Surrogate-model predictions

With ML-predicted r²SCAN+rVV10, we obtain for hexagonal LaGa<sub>2</sub>(10-12) with a cubic lanthanum monoselenide (100) overlayer a separation work of 1.43 J/m^2.
With ML-predicted r²SCAN+rVV10, we obtain for titanium(0001)/α-silicon nitride-structured silicon nitride (0001) (remark: this method failed its lab check) an ideal work of separation (W<sub>sep</sub>) of 4.13 J/m^2.
Calculations on orthorhombic zinc monoantimonide (010) with a hexagonal zirconium monotelluride (10-10) overlayer with ML-predicted r²SCAN+rVV10 (remark: this method failed a lab check: work of separation) yield a separation work of 0.3 J/m^2.
With ML-predicted r²SCAN+rVV10, we obtain for orthorhombic Te<sub>2</sub>SO<sub>7</sub>(010) with an orthorhombic Cu<sub>2</sub>SnTe<sub>3</sub>(121) overlayer (remark: this method failed a lab check: work of separation) a separation work of 0.18 J/m^2.
With ML-predicted r²SCAN+rVV10, we obtain for tetragonal Gd<sub>2</sub>BiO<sub>2</sub>(103) with a tetragonal ditungsten boride (101) overlayer a separation work of 2.69 J/m^2.
With ML-predicted r²SCAN+rVV10, we obtain for P-62m Pd2Si(11-21) on I4/mmm TiAl3(101) a separation work of 3.59 J/m^2.
Calculations on rhombohedral RbNdSe<sub>2</sub>(10-14) with a tetragonal Zr<sub>2</sub>Ni(211) overlayer with ML-predicted r²SCAN+rVV10 (remark: this method failed a lab check: work of separation) yield a separation work of 1.48 J/m^2.
With ML-predicted r²SCAN+rVV10, we obtain for Cmcm SrSn(001) on Cmcm HfGe2(021) a separation work of 1.24 J/m^2.
With ML-predicted r²SCAN+rVV10, we obtain for cubic silicon(100) with a cubic ErMg(100) overlayer (remark: this method failed a lab check: work of separation) a separation work of 3.86 J/m^2.
Calculations on cubic nickel oxide (100) with a cubic cesium lead chloride (100) overlayer with ML-predicted r²SCAN+rVV10 yield a separation work of 0.61 J/m^2.
Calculations on Pn-3m Cu2O(110) on Fm-3m Mg2Sn(111) with ML-predicted r²SCAN+rVV10 yield a separation work of 1.92 J/m^2.
Calculations on I41/a BaAu2O4(110) on Pnma Ca2Sn(100) with ML-predicted r²SCAN+rVV10 yield a separation work of 3.11 J/m^2.
Calculations on indium(101)/tungsten dioxide (100) with ML-predicted r²SCAN+rVV10 (remark: this method has passed no lab check, and failed one on pairs that react) yield an ideal work of separation (W<sub>sep</sub>) of 0.95 J/m^2.
With ML-predicted r²SCAN+rVV10, we obtain for tetragonal copper cadmium germanium selenide (001) with a cubic germanium telluride (100) overlayer a separation work of 0.53 J/m^2.
Calculations on hexagonal molybdenum ditelluride (0001) with a cubic molybdenum(110) overlayer with ML-predicted r²SCAN+rVV10 (remark: this method failed a lab check: work of separation) yield a separation work of 1.6 J/m^2.
With ML-predicted r²SCAN+rVV10, we obtain for rhombohedral lithium cobalt oxide (10-14) with a cubic cadmium sulfide (100) overlayer a separation work of 0.85 J/m^2.